Estimates from a network trained on simulations (not first-principles results):

The (010) surface of CdInGaGeN4 (Pc) was studied in ML-r²SCAN, where its E_vac − E_VBM equals 5.28 eV.
stannite-type Ag2ZnSnS4 (110) with an α-Ti3AlC2 (0001) overlayer was studied in ML-r2SCAN+rVV10 with HSE06 band edges (remark: this method failed a lab check), where its electron Schottky barrier equals 0.19 eV.